Crystal & Space group & System & Method & Work function φ [eV] \\
\hline
Sr2PdGe & R3m & (11-20) surface & ML-PBEsol & 2.9 \\
LaPuPd$_{2}$As$_{2}$O$_{2}$(001) surface & #99 & - & ML-r2SCAN & 4.0 \\